Values estimated by a neural network (not calculations):

With ML-DFT-r2SCAN, we obtain for orthorhombic AuCu₂Mg₂NiZn₂ (space group Pmmm) a predicted bandgap of 0.00 eV.

With ML-r2SCAN and r2SCAN+rVV10, we obtain for orthorhombic barium trisulfide (space group Cmcm) a static dielectric constant ε0 of 10.5.

With ML-r2SCAN+rVV10, we obtain for a dilute W impurity in hexagonal carbon (space group P6₃/mmc) a ΔH_sol (elemental solute reference) of 4.81 eV.

With ML-HSE06+D3, we obtain for monoclinic As₂ClGa₂H₂I (space group Pm) a heat of formation of -0.37 eV atom⁻¹.

Calculations on a-Hf₀.₄₅Al₀.₃₁La₀.₁₈Ba₀.₀₆O₁.₇ with ML-r2SCAN with HSE06's shift (remark: a learned potential made the glass; this method failed a lab check) yield a predicted Tauc gap of 5.67 eV.

With ML-r2SCAN+rVV10, we obtain for monoclinic AcAgCaTe₃ (space group P2₁/m) an incompressibility of 39.2 GPa.

Calculations on a neutral missing O atom in orthorhombic lanthanum gadolinium oxide (space group Pnma) (under oxygen-rich conditions) with ML-r2SCAN+rVV10 yield an energy of formation of 6.83 eV.

With ML-DFT-r2SCAN, we obtain for tetragonal Al₄AuSr₅ (space group P4/mmm) a heat of formation of -0.25 eV atom⁻¹.

With ML-DFT-r2SCAN, we obtain for amorphous boron-nitrogen-hydrogen (56 at.% B, 27 at.% N and 17 at.% H, ρ = 2.021 g/cm³) (remark: a learned potential made the glass) a static k value of 7.22.

Calculations on RbAg2PSe4 (space group I-42m) with ML-r2SCAN+rVV10 yield an effective mass of a hole (m*h) of 0.52 m_0.

Calculations on a (010)-oriented surface of monoclinic ordered RbBr₀.₅Cl₂.₅ (space group P2₁/m) with ML-DFT-r2SCAN yield an IP of 6.72 eV.

With ML-DFT-r2SCAN, we obtain for ThTa3CoGeN5 (space group F-43m) an unscreened plasma frequency of 1.91 eV.

Calculations on YSiTe (space group Cmm2) with ML-DFT-r2SCAN yield a predicted bandgap of 0.00 eV.

Calculations on Nd8Zn7O24 (space group P-1) with ML-r2SCAN+U yield an incompressibility of 145 GPa.

With ML-r2SCAN+rVV10, we obtain for Pd(111) on Ta2C(0001) (anti-CdI2 structure) (remark: this method failed a lab check) a work of separation W_sep of 5.62 J m⁻².

With ML-DFT-r2SCAN, we obtain for TiZn2 on SiGe(110) an interfacial energy per unit area (γ_int) of 0.58 J m⁻².

Calculations on tetragonal SnO₂(100) with an orthorhombic WTe₂(001) overlayer with ML-r2SCAN+rVV10 (remark: this method failed a lab check) yield a work of separation W_sep of 0.34 J m⁻².

With ML-r2SCAN+D4, we obtain for a neutral missing O atom in rhombohedral MoO₆Se₂ (space group R3m) (under oxygen-rich conditions) an energy of formation of 2.24 eV.

Calculations on a (0001)-oriented surface of trigonal Mo₃N₄Sc₃TaTi (space group P3m1) with ML-DFT-r2SCAN yield a surface energy of 2.66 J m⁻².

With ML-DFT-r2SCAN, we obtain for a neutral missing S atom in monoclinic Ag₂Ga₂S₃Se (space group C2) (under sulfur-rich conditions) an energy of formation of 2.41 eV.

With ML-r2SCAN+rVV10 with HSE06 band edges, we obtain for Fd-3m Ca2Ta2O7(100) on Pbca HfO2(010) a valence band offset ΔEv (positive if lower in HfO₂) of 2.16 eV.

Calculations on the cubic Si(111)/tetragonal CuInSe₂(101) heterointerface with ML-r2SCAN+rVV10 with HSE06 band edges yield a valence band offset ΔEv (positive if lower in CuInSe₂) of 0.23 eV.

With ML-DFT-HSE06, we obtain for antisite Sc on the Cu sublattice in triclinic Cu₆K₃S₂₂Sc₃Sr₁₂ (space group P1) (remark: further charges may be stable) a charge-state transition level (+1/0) referenced to the VBM of 1.85 eV.

Calculations on the AlW/amorphous ZrO₂ interface with ML-DFT-r2SCAN (remark: a learned potential made the glass) yield an unrelaxed work of separation of 2.31 J m⁻².

Calculations on orthorhombic AuCa₆Y₅ (space group Pbam) with ML-DFT-r2SCAN yield an unscreened plasma frequency of 1.51 eV.

Calculations on an In₀.₃₁₂₅Ga₀.₆₈₇₅As₀.₃₇₅Sb₀.₆₂₅/In₀.₇₅Al₀.₂₅As₀.₇₅Sb₀.₂₅ heterostructure, (001) orientation, at the in-plane lattice constant of In₀.₀₆₂₅Al₀.₉₃₇₅Sb with ML-HSE06 + spin-orbit coupling (remark: this method failed a lab check) yield a valence band offset ΔEv (positive if lower in In₀.₇₅Al₀.₂₅As₀.₇₅Sb₀.₂₅) of 0.33 eV.

Calculations on an Al substitutional on Ti in triclinic GeO₈Ti₃ (space group P1) with ML-DD-RSH-CAM (remark: further charges may be stable) yield a charge-state transition level (0/−1) referenced to the VBM of 1.49 eV.

Calculations on monoclinic BrGe₂ISi₂ (space group P2₁) with ML-DFT-r2SCAN yield a predicted bandgap of 1.19 eV.

Calculations on P63/mmc Zr(10-11) on P-421m BaS3(001) with ML-r2SCAN+rVV10 with HSE06 band edges (remark: this method failed a lab check) yield an n-type barrier height of 0.55 eV.

Calculations on largely disordered Sc3Zn on amorphous HfO2 with 4.5 O/nm² between them with ML-DFT-r2SCAN (remark: a learned potential made the glass; this method failed a lab check) yield an EWF of 3.43 eV.

With ML-r2SCAN+rVV10 with HSE06 band edges, we obtain for a Pd substitutional on Al in hexagonal aluminum nitride (space group P6₃mc) (remark: further charges may be stable) a charge-state transition level (0/−1) referenced to the VBM of 2.65 eV.

With ML-DFT-r2SCAN, we obtain for PtGe₂ deposited on Ga₂AsP(001) an interfacial energy per unit area (γ_int) of 0.79 J m⁻².